The following values are all machine-learning estimates of the named functional's results, rather than calculations or measurements. Some random noise has been added.

Next is Bi at a site normally held by Te next to H substituting for Te in zinc-blende CdTe, where ML-predicted HSE06 puts the pair binding energy (energy of the isolated neutral defects minus that of the neutral pair) at 0.40 eV.
The ML-predicted HSE06 functional places the neutral complex binding energy for the Ag interstitial directly beside the Ti interstitial in Hf0.5Zr0.5O2 in hafnia's polar orthorhombic form, with Hf and Zr in alternate (001) planes at 0.32 eV.
When one Zr atom in place of a host Sc atom next to the O monovacancy in bixbyite Sc2O3 is treated with ML-predicted HSE06, the neutral-pair binding energy (positive when the pair is more stable than its separate neutral parts) is -0.8 eV.
Q: What is the ML-predicted HSE06 neutral-pair binding energy for Ni on the B sublattice and the W-on-B substitution on neighbouring sites in zinc-blende BAs? A: 0.8 eV.
